Approximate values from a learned model for known or invented materials (not first-principles results):

Calculations on La3Ir5 in Cmmm with ML-r2SCAN yield an elastic tensor component C13 of 113 GPa.
With ML-r2SCAN, we obtain for CaHf15Ni2O33 in P-1 an elastic tensor component C13 of 128 GPa.
With ML-r2SCAN, we obtain for Ba2MnO7P3 in I-4m2 an elastic tensor component C13 of 37 GPa.
With ML-r2SCAN+rVV10, we obtain for ordered CdTe0.25S0.75 in Pmm2 an elastic tensor component C13 of 49 GPa.
With ML-r2SCAN, we obtain for Mn4Fe2B3 in P-3m1 an elastic tensor component C13 of 76 GPa.
With ML-r2SCAN, we obtain for La5MgSn3 in P6_3/mcm an elastic tensor component C13 of 27 GPa.
Calculations on Mg3RuO5 in C2/m with ML-r2SCAN yield an elastic tensor component C13 of 96 GPa.
With ML-r2SCAN, we obtain for TiNbO4 in Cmmm an elastic tensor component C13 of 164 GPa.
With ML-r2SCAN, we obtain for CaYPd4Mg2 in P-6m2 an elastic tensor component C13 of 52 GPa.
With ML-r2SCAN, we obtain for Zr3Zn3CuSb4O20 in P-1 an elastic tensor component C13 of 120 GPa.
Calculations on BiPt2Se6 in P-31m with ML-r2SCAN yield an elastic tensor component C13 of 31 GPa.
Calculations on Ba2Sr2Pt3 in P312 with ML-r2SCAN yield an elastic tensor component C13 of 29 GPa.
With ML-r2SCAN, we obtain for MgAl2SiO6 in Pnma an elastic tensor component C13 of 95 GPa.
With ML-r2SCAN, we obtain for MnAgAs in Pnma an elastic tensor component C13 of 58 GPa.
Calculations on YPt2Sn2 in R-3 with ML-r2SCAN yield an elastic tensor component C13 of 92 GPa.
With ML-r2SCAN, we obtain for YAuO3 in Pbcm an elastic tensor component C13 of 95 GPa.
With ML-r2SCAN+rVV10, we obtain for Sr3Sc4Si3Ge2Se17 in P4/mmm an elastic tensor component C13 of 28 GPa.
With ML-r2SCAN, we obtain for Sr6GePtAu2 in R3 an elastic tensor component C13 of 22 GPa.
With ML-r2SCAN, we obtain for Ta6GeTe8S3 in P21/m an elastic tensor component C13 of 20 GPa.
With ML-r2SCAN, we obtain for HfTi3Pd12 in P4/mmm an elastic tensor component C13 of 151 GPa.
Calculations on O12H10N2Bi2 in P2_1 with ML-r2SCAN+rVV10 yield an elastic tensor component C13 of 24 GPa.
Calculations on Nb5Pb3Sb in P6_3/mcm with ML-r2SCAN yield an elastic tensor component C13 of 80 GPa.
With ML-r2SCAN, we obtain for SrMgInGe2 in I-4m2 an elastic tensor component C13 of 34 GPa.
With ML-r2SCAN+U, we obtain for SrZn(SeO4)2 in R-3 an elastic tensor component C13 of 40 GPa.
Calculations on Sr3Os4Zn2 in R3c with ML-r2SCAN yield an elastic tensor component C13 of 53 GPa.
With ML-r2SCAN, we obtain for PuSc3Al3In4Ag2 in C2 an elastic tensor component C13 of 44 GPa.
Calculations on Ti6MnFe5 in Cmmm with ML-r2SCAN yield an elastic tensor component C13 of 101 GPa.
With ML-r2SCAN, we obtain for BaLa6In5Ge12Pt12 in R3m an elastic tensor component C13 of 80 GPa.
Calculations on Zr8Sb2O in C2/m with ML-r2SCAN yield an elastic tensor component C13 of 80 GPa.
With ML-r2SCAN, we obtain for Hf3PdIr2Al3 in P-62m an elastic tensor component C13 of 155 GPa.
With ML-r2SCAN, we obtain for Sc2GaTi in Pmma an elastic tensor component C13 of 48 GPa.
With ML-r2SCAN, we obtain for ordered Ba0.75Ca0.25Mg2 in R3m an elastic tensor component C13 of 13 GPa.